| Crystal | Space group | Case | Functional | Surface energy [J/m2] |
|---|---|---|---|---|
| Hf2PNSe | R3m | (11-20) surface | ML-r²SCAN+rVV10 | 1.6 |
| InRh<sub>2</sub>Sn(101) | I4/mmm | - | ML-DFT-r2SCAN | 1.2 |
| CuMnPo<sub>2</sub>(103) | P4/nmm | - | ML-DFT-r2SCAN | 0.2 |
| cubic Ca<sub>2</sub>Si(331) | - | - | ML-r²SCAN+rVV10 | 0.8 |
| As<sub>2</sub>Mn<sub>3</sub>O<sub>8</sub>(112) | I4<sub>1</sub>/a | - | ML-r²SCAN+U | 0.7 |
| GaSeI | R3m | (01-18) surface | ML-DFT-r2SCAN | 0.2 |
| BaZn5 | Pnma | (001) surface | ML-DFT-r2SCAN | 0.8 |
| PbPrPt(10-10) | P-62m | - | ML-DFT-r2SCAN | 1.0 |
| Ce<sub>2</sub>O<sub>7</sub>PbZr(010) | Imma | - | ML-DFT-r2SCAN | 0.8 |
| As<sub>2</sub>Cs<sub>2</sub>KLu(110) | Ibam | - | ML-DFT-r2SCAN | 0.3 |
| AlIrLi<sub>2</sub>PtSiZr<sub>2</sub>(11-20) | R3m | - | ML-DFT-r2SCAN | 1.8 |
| Ag<sub>4</sub>BaBi<sub>4</sub>Sr<sub>3</sub>(101) | P2/m | - | ML-r²SCAN+rVV10 | 0.7 |
| N<sub>2</sub>SiU<sub>2</sub>(101) | I4/mmm | - | ML-DFT-r2SCAN | 1.5 |
| F<sub>8</sub>NaO<sub>4</sub>Rb<sub>4</sub>VW(110) | Pmm2 | - | ML-r²SCAN+rVV10 | 0.4 |
| Li<sub>4</sub>S<sub>2</sub>SeZn(112) | P2<sub>1</sub> | - | ML-DFT-r2SCAN | 0.4 |
| Ni<sub>2</sub>TeTi<sub>4</sub>(111) | Fd-3m | - | ML-DFT-r2SCAN | 1.5 |